Approximate values from a learned model

[an ML model of a dielectric-dependent hybrid+SOC] β-Al1.5Ga0.5O3/β-AlIn0.5Ga0.5O3 on β-Al0.25Ga1.75O3(001) (remark: this method failed a lab check): barrier height for holes going from β-Al1.5Ga0.5O3 to β-AlIn0.5Ga0.5O3 = -0.39 eV